Surrogate-model predictions

Pt3Ge2(100) [Pnma]/NiAs(10-10) [P6_3/mmc]; ML-predicted r2SCAN+rVV10; work per unit area to separate the interface into two free surfaces: 2.17 J/m²
Fm-3m CdO(100) on I4/mmm Sr2TiO4(001); ML-predicted r2SCAN+rVV10; work per unit area to separate the interface into two free surfaces: 0.99 J/m²
P4/mmm NbIr(101) on Pm-3m LaSn3(110); ML-predicted r2SCAN+rVV10; work per unit area to separate the interface into two free surfaces: 2.63 J/m²
Pd3Sn(100) [Pm-3m]/Nb(111) [Im-3m]; ML-predicted r2SCAN+rVV10; work per unit area to separate the interface into two free surfaces: 4.4 J/m²
Cu2ZnGeS4(001) [I-42m]/Ba2ZnO3(001) [C2/c]; ML-predicted r2SCAN+rVV10; work per unit area to separate the interface into two free surfaces: 1.11 J/m²
MgAl2Se4(0001) [R-3m]/Mg2Ge(111) [Fm-3m]; ML-predicted r2SCAN+rVV10; work per unit area to separate the interface into two free surfaces: 0.29 J/m²
Nb3B4(001) [Immm]/TiO2(100) [P4_2/mnm]; ML-predicted r2SCAN+rVV10 (remark: this method failed a lab check: work of separation); work per unit area to separate the interface into two free surfaces: 2.25 J/m²
TiIr3(110) [Pm-3m]/TiRe(100) [Pm-3m]; ML-predicted r2SCAN+rVV10; work per unit area to separate the interface into two free surfaces: 5.96 J/m²
Tm(0001) [P6_3/mmc]/Sr2Si(100) [Pnma]; ML-predicted r2SCAN+rVV10 (remark: this method failed a lab check: work of separation); work per unit area to separate the interface into two free surfaces: 1.3 J/m²
Fd-3m LaNi2(111) on C2/c ZnSiO3(100); ML-predicted r2SCAN+rVV10 (remark: this method failed a lab check: work of separation); work per unit area to separate the interface into two free surfaces: 3.44 J/m²
C2 Ni5Ge3(100) on P4/nmm PbClF(001); ML-predicted r2SCAN+rVV10 (remark: this method failed a lab check: work of separation); work per unit area to separate the interface into two free surfaces: 0.74 J/m²
ZrS(001) [P4/nmm]/LaRh2(100) [Fd-3m]; ML-predicted r2SCAN+rVV10; work per unit area to separate the interface into two free surfaces: 1.83 J/m²
Hf(10-11) [P6_3/mmc]/LaSe(100) [Fm-3m]; ML-predicted r2SCAN+rVV10; work per unit area to separate the interface into two free surfaces: 1.71 J/m²
La(001) on Ni2Si(210) (Co2Si structure); ML-predicted r2SCAN+rVV10 (remark: this method has passed no lab check, and failed one on pairs that react); reversible work per unit area to separate the interface into two free surfaces: 2.9 J/m²
Pr2O3(0001) [P-3m1]/SiO2(10-11) [P3_221]; ML-predicted r2SCAN+rVV10; work per unit area to separate the interface into two free surfaces: 2.54 J/m²
Mo2N(001) [I4_1/amd]/NaTlO2(10-14) [R-3m]; ML-predicted r2SCAN+rVV10 (remark: this method failed a lab check: work of separation); work per unit area to separate the interface into two free surfaces: 2.56 J/m²